Estimates for ideal, clean interfaces

V(111)/FeRh(111) / ML-estimated r²SCAN+rVV10 / ideal work of separation (W_sep) 5.86 J m-2
Pnma PdSi(101) on Fm-3m Co(111) / ML-estimated r²SCAN+rVV10 / ideal work of separation (W_sep) 3.47 J m-2
PrMg(110)/YPd3(100) / ML-estimated r²SCAN+rVV10 / ideal work of separation (W_sep) 3.27 J m-2
Cu(110)/HfTe5(021) / ML-estimated r²SCAN+rVV10 / ideal work of separation (W_sep) 1.33 J m-2
CoAl2O4(100)/AlO2H(100) / ML-estimated r²SCAN+rVV10 / ideal work of separation (W_sep) 0.99 J m-2
P-6m2 WC(11-20) on I4/mcm Nb5Si3(101) / ML-estimated r²SCAN+rVV10 / ideal work of separation (W_sep) 5.17 J m-2
Ti3Se4(10-10)/Pd3Sn(110) / ML-estimated r²SCAN+rVV10 / ideal work of separation (W_sep) 1.9 J m-2
Cu2ZnGeS4(110)/CaCN2(01-12) / ML-estimated r²SCAN+rVV10 / ideal work of separation (W_sep) 0.63 J m-2
R-3m RbLaO2(10-14) on Pnma Ca2Sn(001) / ML-estimated r²SCAN+rVV10 / ideal work of separation (W_sep) 0.67 J m-2
CoGa(110)/FeCo(110) / ML-estimated r²SCAN+rVV10 / ideal work of separation (W_sep) 4.47 J m-2
FeB(110)/V2AlC(0001) / ML-estimated r²SCAN+rVV10 / ideal work of separation (W_sep) 4.56 J m-2
P3112 V6C5(0001) on Pm-3m YbHg(110) / ML-estimated r²SCAN+rVV10 / ideal work of separation (W_sep) 2.6 J m-2